Estimated by a model fitted to DFT

| formula | space group | system | theory | result |
|---|---|---|---|---|
| SiC | F-43m | tungsten migration by the interstitial mechanism, 3C, charge 0 | ML-predicted r2SCAN | migration barrier 2.21 eV |
| monoclinic HfO2 | - | Y_Hf-Ni_i complex | ML-estimated HSE06 | binding energy in the neutral charge state 3.3 eV |